Estimates, from a fitted model

Columns: ML-estimated C_44 [GPa]; ML-estimated heat of formation [eV/atom]; ML-estimated linear expansion coefficient [10⁻⁶/K]
Cs2CuCl0.47Br3.53 is 3.2 -1.49 31.5
PbMg0.78Nb0.22S3 is 23 -0.83 15.7
Cu0.87Au0.13 is 70 -0.03 15.7
Fe0.35Ni0.65 is 110 -0.08 11.9
PBr4F is 4.7 -0.77 33.8
K3CsCr2O8 is 11 -2.10 33.3
CaIr is 39 -0.29 13.0
MgPt is 73 -0.80 13.9
Bi2Te2.3Se0.7 is 25 -0.19 15.0
RbSr4As3O12 is 34 -2.54 16.1
Ir4YRh3 is 130 -0.24 7.5
Cr3Ni is 100 0.04 10.4
NaSiBrO5 is 26 -1.42 28.8
Fe0.11Ni0.89 is 130 -0.07 12.2
AgMnF3 is 21 -2.23 15.8
KLiSeO4 is 16 -1.65 31.8
Cs2FeAg14CS11 is 13 -0.31 21.9